Surrogate-model predictions

Q: What does ML-estimated HSE06 give for Ge on the W sublattice adjacent to C on the S sublattice in 2H-WS2 in P63/mmc?
A: The pair binding energy at total charge -2 is 0.1 eV.

Task: estimate the surrogate HSE06 result for the V_N-O_i complex in β-Si3N4 in P63/m (remark: shallow levels aren't counted).
Answer: ε(+2/+1) referenced to the valence band edge 0.18 eV

Task: estimate the ML-predicted HSE06 result for the Cl_i-Mn_i pair in zinc-blende ZnS.
Answer: Fermi-level-dependent binding energy at the valence band's top -0.35 eV

Q: What does ML-predicted HSE06 give for a nearest-neighbor pair of a Li atom at an interstitial site and Na on the B site in cubic BN?
A: The charge-neutral pair binding energy is 6.44 eV.

Task: estimate the ML-HSE06 result for Sr substituting for Ga and Mo on the Ga sublattice on neighbouring sites in β-Ga2O3 (remark: shallow levels aren't counted).
Answer: energy of the 0/-1 transition below the conduction band bottom 0.59 eV

Q: What does ML-HSE06 give for the Ni_Zr-Be_i complex in m-ZrO2?
A: The E_B (neutral) is 7.13 eV.

Q: What does surrogate HSE06 give for F at an interstitial site in the first coordination shell of a single Ta atom replacing Si in SiGe, ordered as zinc blende (the real alloy is random)?
A: The binding energy with pair and constituents neutral is 1.5 eV.

Q: What does ML-estimated HSE06 give for the nearest-neighbour configuration of Ti on the Hf sublattice and the Fe interstitial in polar orthorhombic HfO2?
A: The equilibrium binding energy at the conduction band's bottom is -0.05 eV.